Neither calculated nor measured, every value below is a machine-learned model's estimate of what the named method would find. Some random noise has been added.

Question: For boron on the Si sublattice at the plane of contact between Ni5Ga3 and Si (111) (remark: an idealized interface), what is the bulk-to-interface segregation energy in estimated r²SCAN? Answer: -0.13 eV.
The estimated r²SCAN functional places the dopant segregation energy (positive if the dopant prefers the semiconductor interior to every interface site) for the amorphous Ga0.9Al0.1O1.5/Si (100) heterointerface hosting the palladium interstitial (remark: an idealized interface; a learned potential made the glass) at -0.3 eV.
Estimated E_bind (energy released on pairing) for neutral defects for a nearest-neighbor S(Ge)–Pt(i) pair in zinc-blende Si0.5Ge0.5 (an ordered alloy) (estimated HSE06): 1.5 eV.
Question: For Sc replacing Ti neighboring Sc in an interstitial position (Sc$_\text{Ti}$–Sc$_\text{i}$) in anatase TiO$_{2}$ (I4$_{1}$/amd), what is the E$_{b}$ (> 0 is attractive) for neutral pair from neutral constituents in estimated HSE06? Answer: 4.2 eV.
Here the E_bind (isolated defects minus complex) for neutral defects for the complex formed by a Na dopant on a Ga site and a P vacancy in 3C-gallium monophosphide is given by estimated HSE06 as 4.0 eV.
Based on estimated r²SCAN, the segregation energy (best interface site versus semiconductor bulk, negative values favour pile-up) for TiCu2Al on Si (111) with an interstitial boron atom at the interface (remark: an idealized interface) is estimated at -3.65 eV.
For the Re (0001)/rock salt-type TiC (110) junction incorporating hydrogen at an areal density of 10.6 nm^-2 (remark: this method has passed no lab check, and failed one on pairs that react), estimated r2SCAN+rVV10 gives the relaxed work of separation (cost per unit area of detaching the film, with the impurity on the more favourable face) as 3.6 J m-2.
